Surrogate-model predictions for real and hypothetical materials (not simulated directly):

crystal; symmetry; system; method; remark; result
Mg1 O10 P2 Ti2; P2₁/c; Li at the Mg position; ML-r2SCAN with HSE06 band edges; further charges may be stable; transition level above valence band (+1/0) 0.82 eV
Sc6RhZn5; Cmmm; -; ML-r²SCAN; -; bulk modulus 91 GPa
Ho2 O1 V3; P4/mmm; -; ML-r²SCAN; -; plasma frequency 2.30 eV
amorphous P₀.₆₁Ge₀.₃Te₀.₀₉; -; -; ML-r2SCAN+rVV10; a learned potential made the glass; density 3.76 g/cm³
trigonal Sb₂Te(0001)/chalcopyrite MgGeAs₂(001) contact; -; -; ML-r2SCAN+rVV10 with HSE06 band edges; this method failed a lab check; electron barrier 0.92 eV
cubic ErAuSn(110)/rhombohedral MoS₂(0001) interface; -; -; ML-r2SCAN+rVV10 with HSE06 band edges; 4f levels left out; valence offset (film less substrate) 0.99 eV
NaCa4Sb3O12; Im-3m; -; ML-r²SCAN; -; hole mass 2.40 m_e
Os(0001)/CaO(110) interface; -; -; ML-r2SCAN+rVV10; this method failed a lab check; work of separation 1.70 J/m²
Cs4 Ga2 Sb1 Sn1; P2₁/m; -; ML-r2SCAN+rVV10; -; mean electron mass 0.83 electron masses
Fe(110) on W5Si3(101) (W5Si3 structure); -; -; ML-r2SCAN+rVV10; this method failed a lab check; work of separation 4.52 J/m²
Au2Bi on Ge(111); -; -; ML-r²SCAN; -; interface energy 0.31 J/m²
Al1 In1 La1 Zn2; I-4m2; (112)-oriented surface; ML-r²SCAN; -; work function 3.87 eV
Au8 Ce7 S16 Y1; R-3m; (10-14)-oriented surface; ML-r²SCAN; -; surface energy 0.51 J/m²
MoIrCu2; C2/m; (001) surface; ML-r²SCAN; -; adsorption energy of H2O by r2SCAN -0.49 eV
Ge3 Li4 O10 Si1; P1; -; ML-HSE; -; electronic permittivity 2.63
S31 Se1 Si16; C2; -; ML-r²SCAN; -; energy of formation -0.69 eV per atom
La1 Ni2 Sc5; P2₁/c; -; ML-r²SCAN; -; predicted band gap 0.00 eV
SrBaBeP2; P1; (10-1) surface; ML-GGA-PBEsol; -; surface energy 0.61 J/m²
Ca4BeTe5; I-4; (100) surface, from the bulk band edges; ML-r2SCAN+rVV10; -; ionization potential 5.41 eV
Ag1 Ge1 S7 Y3; P-1; -; ML-r2SCAN+rVV10; -; mean electron mass 1.05 electron masses
Ag1 B1 Hg2 Se4; Pmn2₁; -; ML-r2SCAN+rVV10; -; bulk modulus 59 GPa
bilayer of CaSO₃; -; -; ML-r2SCAN+rVV10; this method failed a lab check; work of separation 0.302 J/m²
CdCu6O7; P-3m1; (01-13) surface; ML-r2SCAN+U; -; ionization potential 5.40 eV
K2 Mn1 O4; Pnma; -; ML-r2SCAN+U and HSE06; -; static permittivity 7.1